ML-r²SCAN with HSE06 band edges gives the Au2Pb/GaSb(100) interface (remark: this method failed a lab check) an electron barrier height of 0.45 eV. ML-r²SCAN predicts that Mo3PtN (Pm-3m, No. 221) has a shear modulus μ of 137 GPa. ML-r²SCAN predicts that Ge-doped MgO glass (6 cation % Ge) (remark: a learned potential made the glass) has a static dielectric constant of 10.0. an ML model of a dielectric-dependent hybrid + SOC gives a β-AlGaO3/β-Al0.5In0.25Ga1.25O3 heterostructure, (−201) orientation, at the in-plane lattice constant of β-Sc2O3 (remark: this method failed a lab check) a VBO (β-AlGaO3 − β-Al0.5In0.25Ga1.25O3) of -0.29 eV. ML-HSE06 + SOC predicts that a Hg0.25Cd0.75S0.125Se0.875/CdSe heterostructure, (001) orientation, at the in-plane lattice constant of CdSe (remark: this method failed a lab check) has a CBO (CdSe − Hg0.25Cd0.75S0.125Se0.875) of 0.31 eV. ML-r²SCAN predicts that Ru in Pd at 500 K has a ΔG_seg at grain boundaries of -0.17 eV. an ML model of the study of adsorption in HSE06+D4 (starting from r²SCAN's structures) predicts that a (231)-oriented CaY4N4 surface (I4/m, No. 87) has a COOH adsorption energy (HSE06+D4) of -3.01 eV. ML-r²SCAN gives SrAlGeN3 (P21) a direction-averaged phonon thermal conductivity of the isotopically pure crystal at room temperature from the Boltzmann transport equation with r2SCAN of 16.3 W m-1 K-1. ML-r²SCAN+rVV10 predicts that the interchange of one Hf atom and one Ti atom in TiHfS4 (Amm2, No. 38) (charge: 0) has a site-exchange energy for two neighboring atoms of -0.12 eV. ML-r²SCAN+rVV10 predicts that R-3m NaHF2(01-12) grown on R-3 In6WO12(0001) (remark: this method failed a lab check) has an ideal work of separation of 0.60 J/m^2. ML-r²SCAN predicts that RbRuO2 (C2/m) has a shear modulus μ of 21.9 GPa. ML-HSE06 gives LaPO4 (I4_1/amd, No. 141) a predicted band gap of 7.36 eV. ML-r²SCAN predicts that the interchange of one Al atom and one Ga atom in Ga9Al7O24 (P1, No. 1) (charge: 0) has a site-exchange energy for two neighboring atoms of -0.21 eV. ML-r²SCAN+rVV10 gives Zn-In-Ga-Sn-O glass (cation ratio Zn:In:Ga:Sn = 58:19:12:11) (remark: a learned potential made the glass) an energy of formation ΔEf of -1.69 eV/atom. ML-r²SCAN+U predicts that Y2NiSiO6 (P-1, No. 2) (at 300 K) has an isotopically pure κph of 5.1 W m-1 K-1. ML-r²SCAN predicts that the (11-21) surface of Ba2Si (P-62m) has a surface energy of 0.49 J/m^2. ML-r²SCAN+rVV10 with HSE06 band edges predicts that Pb on Bi's site in LaBi3Te6 (P21/m) (remark: further charges may be stable) has a charge-state transition level (0/-) referenced to the VBM of 0.00 eV. ML-r²SCAN gives YPuMgScB8 (P4mm, No. 99) a shear modulus μ of 139 GPa. ML-HSE06 gives N on S's site in CuZn2GaS4 (I-42m) (remark: further charges may be stable) a charge-state transition level (0/-) referenced to the VBM of 0.66 eV. an ML model of a dielectric-dependent hybrid + SOC gives a LaxBi1−xInO3 (x = 0.5)/SrZrO3 heterostructure, (001) orientation, at the in-plane lattice constant of Sr0.5Ca0.5GeO3 (remark: this method failed a lab check) a VBO (La0.5Bi0.5InO3 − SrZrO3) of 1.30 eV. ML-r²SCAN predicts that a (01-15)-oriented FeCu3Al4 surface (R-3m, No. 166) has a work function φ of 4.46 eV. ML-HSE06 gives Cu3Ni16O19 (R3, No. 146) a predicted band gap of 2.63 eV. ML-r²SCAN+rVV10 gives Rh(111) on V-ended V3Si(001) (A15 structure) (remark: this method failed a lab check) an ideal work of separation of 5.31 J/m^2. ML-r²SCAN with HSE06's shift predicts that (Hf0.4Zr0.33Ti0.27)O2 glass (remark: a learned potential made the glass; this method failed a lab check) has a predicted band gap energy by the Tauc method of 4.35 eV.